Rough figures, taken from calculations and perturbed at random

{"compound": "GaN", "system": "pair made of a substitutional Sc impurity at the Ga site and the Be interstitial", "method": "approximate HSE06", "binding energy of the complex (neutral pair from neutral constituents, energy released on pairing) [eV]": 0.94}
{"compound": "polar orthorhombic HfO2", "space_group": "Pca21", "system": "pair made of a substitutional N impurity at the O site and the H interstitial", "method": "approximate HSE06", "binding energy of the complex (neutral pair from neutral constituents, energy released on pairing) [eV]": 4.98}
{"compound": "GaSb", "system": "V_Ga-mediated Zr_Ga diffusion, charge state -2", "method": "approximate r2SCAN", "migration barrier at least along [1 2 -1] [eV]": 2.06}
{"compound": "ordered In0.5Ga0.5As", "space_group": "P-4m2", "system": "C diffusing interstitially, ordered zinc-blende, charge state 0, unpaired electrons: 2", "method": "approximate r2SCAN", "remark": "The search reached its limit of time before it had tried every likely hop, so a lower path is likelier than usual; In r2SCAN, with 0 unpaired electrons, a form that isn't compact lies up to 0.2 eV below the one that the barrier counts from; In r2SCAN, at the highest saddle, a mostly filled level lies 0.22 eV above the host's conduction edge, so with that method's gap the defect may not hold this charge there; In HSE06 the form with 0 unpaired electrons is 0.08 eV lower, and its own barrier is 0.68 eV", "2D migration barrier in the (0 0 1) plane [eV]": 0.43}
{"compound": "InGaZnO4", "space_group": "P2/m", "system": "pair made of a substitutional W impurity at the In site and a missing Ga atom, an ordered alloy", "method": "approximate HSE06", "remark": "W_In–v_Ga can rearrange into a lower defect; v_Ga can rearrange into a lower defect", "binding energy of the complex (W_In (q = +2) + V_Ga (q = -3) -> (W_In-V_Ga) (q = -1), energy released on pairing) [eV]": 2.42}
{"compound": "sinoite (Si2N2O)", "system": "pair made of a substitutional F impurity at the O site and an O antisite on the N site", "method": "approximate HSE06", "E(0/2−) - E_VBM [eV]": 5.73}
{"compound": "zinc-blende GaAs", "space_group": "F-43m", "system": "N on As's site next to Si on Ga's site", "method": "approximate HSE06", "binding energy of the complex (neutral pair from neutral constituents, energy released on pairing) [eV]": -0.07}
{"compound": "Si", "system": "pair made of a Pt substitutional and the Na interstitial", "method": "approximate HSE06", "E(+/0) - E_VBM [eV]": 1.02}
{"compound": "CaF2", "space_group": "Fm-3m", "system": "Na on Ca's site next to Na on Ca's site", "method": "approximate HSE06", "E(0/−) - E_VBM [eV]": 1.01}
{"compound": "ZnS", "space_group": "F-43m", "system": "Be diffusing interstitially, zinc-blende, charge state +2", "method": "approximate r2SCAN", "energy barrier for three-dimensional migration [eV]": 1.18}
{"compound": "CdTe", "system": "pair made of a substitutional Ag impurity at the Cd site and a substitutional Ga impurity at the Cd site", "method": "approximate HSE06", "binding energy of the complex (EF at midgap, energy released on pairing) [eV]": -0.12}
{"compound": "alpha-quartz SiO2", "space_group": "P3221", "system": "Ga on Si's site next to Zr on Si's site", "method": "approximate HSE06", "binding energy of the complex (Ga_Si (q = 0) + Zr_Si (q = 0) -> (Ga_Si-Zr_Si) (q = 0), energy released on pairing) [eV]": 0.64}